Estimated by a model fitted to DFT

At the ML-estimated r2SCAN level, mobile interstitial C in charge state -2 in Si3N4 (β-phase) shows an activation energy for migration of 1.01 eV.
At the surrogate HSE06 level, a single N atom replacing O next to the Cu-on-Si substitution in low quartz (SiO2) (remark: shallow levels aren't counted) shows a ε(+1/0) referenced to the valence band edge of 2.01 eV.
At the surrogate HSE06 level, As on Ge's site next to Te on Ge's site in Ge-I shows a binding energy (positive if they attract) (As_Ge(+1) + Te_Ge(+2) + 2 e⁻ → As_Ge–Te_Ge(+1)) of 0.29 eV.
At the estimated HSE06 level, a nearest-neighbor pair of a Cu interstitial and a C_As substitution in zinc-blende GaAs shows a neutral binding energy of 1.88 eV.
At the ML-estimated HSE06 level, the 1NN complex of one Sn atom in place of a host Zr atom with the N interstitial in monoclinic ZrO2 shows a defect-pair binding energy for Sn_Zr(0) + N_i(-1) → Sn_Zr–N_i(-1) of 0.24 eV.
At the surrogate HSE06 level, La occupying one Hf site as a nearest neighbour of an extra F atom between lattice sites in HfZrO4 in Pc (an ordered alloy) shows a E_B (neutral) of 1.5 eV.
According to estimated HSE06, a single As atom replacing In as a nearest neighbour of I on the P sublattice in cubic InP in F-43m has a binding energy (positive if they attract) (Fermi level at mid-gap) of 0.63 eV.
According to surrogate HSE06, the Fe_Al-V_Al complex in α-Al2O3 (remark: shallow levels aren't counted) has a 0/-1 thermodynamic level (from VBM) of 1.28 eV.
According to ML-estimated r2SCAN, interstitially diffusing Co with charge 0 in rhombohedral LaAlO3 has a kinetic barrier to long-range diffusion of 1.49 eV.
According to ML-HSE06, In on Hf's site next to interstitial Fe in monoclinic HfO2 (remark: shallow levels aren't counted) has a transition level above valence band (+1/0) of 2.63 eV.
At the surrogate r2SCAN level, the +2 state of Mo on interstitial sites in SiC (4H) shows a diffusion barrier of 3.12 eV.
At the ML-HSE06 level, the Mn_Al-Sc_Al pair in wurtzite AlN shows a binding energy when E_F lies at the conduction band's bottom of 0.07 eV.
According to ML-estimated HSE06, the Br_O-Br_O pair in β-Ga2O3 in C2/m has a neutral complex dissociation energy of -0.32 eV.
According to ML-estimated r2SCAN, interstitial F, q = -1 in CdTe in F-43m (zinc-blende) has a hopping barrier for long-range diffusion of 0.92 eV.
At the surrogate HSE06 level, a Cr interstitial beside H substituting for C in diamond shows an energy gain upon H_C(-1) + Cr_i(0) → H_C–Cr_i(-1) of 5.35 eV.
According to ML-r2SCAN, Sr migration by the vacancy mechanism in GeO2 in P42/mnm (rutile, on Ge's site, paired with a vacancy of Ge, charge -6) has a kinetic barrier to long-range diffusion of 2.61 eV.